{"compound": "amorphous Y40Lu25Si22Hf13 oxide", "method": "ML-r2SCAN+rVV10", "remark": "a learned potential made the glass", "Young's modulus (Y) [GPa]": 109}
{"compound": "(SrO)0.61(HfO2)0.39 glass", "method": "ML-r2SCAN+rVV10", "remark": "a learned potential made the glass", "Young's modulus (Y) [GPa]": 74}